Machine-learning estimates, not calculations

ML-predicted HSE06 run on 4H-SiC, nearest-neighbor pair of a lithium interstitial and substitutional gallium on the silicon sublattice finished: binding energy associated with Ga_Si(-1) + Li_i(+1) → Ga_Si–Li_i(0) = 0.78 eV
ML-estimated HSE06 run on wurtzite GaN (P63mc), Cd_Ga-Y_Ga pair finished: binding energy of the +1 complex = 0.05 eV
ML-HSE06 run on monoclinic HfO2, Mn on Hf's site next to Y on Hf's site finished: energy released by the reaction Mn_Hf(-3) + Y_Hf(-1) → Mn_Hf–Y_Hf(-4) = -0.55 eV
ML-estimated HSE06 run on α-Al2O3, Cu interstitial paired with a H atom at an interstitial site finished: charge-neutral pair binding energy = 4.07 eV
ML-estimated HSE06 run on monoclinic ZrO2, W on Zr's site next to interstitial N finished: binding energy when E_F lies at the conduction band's bottom = 0.17 eV